Machine-learning estimates, not calculations

ML-estimated HSE06 predicts that the Si–Ag complex (Si_Hf–Ag_Hf) in ferroelectric orthorhombic hafnium oxide (remark: shallow levels aren't counted) has a (3−/5−) transition level above the valence band of 5.56 eV.

ML-estimated HSE06 predicts that the Mn–Co complex (Mn_i–Co_i) in hafnium silicate in I4_1/amd has a pairing energy ((Co_i–Mn_i)^{4+} formed from Co_i^{2+} + Mn_i^{2+}, positive = bound) of -1.11 eV.

ML-predicted HSE06 predicts that the H–Cu complex (H_i–Cu_i) in C-type scandium oxide (remark: shallow levels aren't counted) has a (3+/2+) triple donor level above the valence band of 1.95 eV.

ML-estimated r²SCAN predicts that W migration by the interstitial mechanism in MoS2 in P63/mmc (bulk 2H, charge 0) has a migration barrier of 1.47 eV.

ML-estimated HSE06 gives Cd on Si's site next to P on C's site in 4H-SiC in P63mc (remark: shallow levels aren't counted) a (+/0) donor level above the valence band of 0.27 eV.

ML-r²SCAN predicts that Mn diffusing interstitially in silicon in Fd-3m (diamond-cubic, 3+ charge state) has a migration barrier of 0.9 eV.

ML-estimated HSE06 gives the Li–vacancy complex (Li_i–Va_N) in hexagonal boron nitride a pairing energy (neutral defects, positive = bound) of 3.8 eV.

ML-predicted HSE06 gives the Y–Mo complex (Y_Ga–Mo_Ga) in β-gallium oxide (remark: shallow levels aren't counted) a (3+/2+) triple donor level above the valence band of 1.35 eV.

estimated HSE06 gives Cl on O's site next to Nb on Zr's site in monoclinic ZrO2 in P21/c a pairing energy ((Cl_O–Nb_Zr)^{2+} formed from Cl_O^{+} + Nb_Zr^{+}, positive = bound) of -0.09 eV.

estimated HSE06 gives the Li–Zn complex (Li_i–Zn_Hf) in ordered Hf0.5Zr0.5O2 in Pc (an ordered alloy) (remark: shallow levels aren't counted) a (+/0) donor level above the valence band of 0.93 eV.

estimated HSE06 gives Mo on Al's site next to Y on Al's site in alpha-Al2O3 in R-3c (remark: shallow levels aren't counted) a (−/2−) double acceptor level above the valence band of 7.44 eV.

estimated HSE06 gives Ga on Si's site next to interstitial O in beta-Si3N4 in P63/m a pairing energy ((Ga_Si–O_i)^{-} formed from Ga_Si^{-} + O_i^{0}, positive = bound) of 0.06 eV.

ML-estimated HSE06 gives Fe diffusing interstitially in gallium arsenide in F-43m (zinc-blende, 2+ charge state) a migration barrier of 0.65 eV.

ML-HSE06 gives Be on Ga's site next to Na on In's site in CuAu-I ordered InGaAs2 in P-4m2 (an ordered alloy) a pairing energy (neutral defects, positive = bound) of 0.27 eV.

estimated HSE06 gives the Na–Mg complex (Na_i–Mg_Ti) in anatase (titanium dioxide) a pairing energy ((Mg_Ti–Na_i)^{-} formed from Mg_Ti^{2-} + Na_i^{+}, positive = bound) of 0.36 eV.

ML-HSE06 gives the vacancy–Ge complex (Va_Ge–Ge_O) in quartz-type germanium dioxide a pairing energy (neutral defects, positive = bound) of 7.9 eV.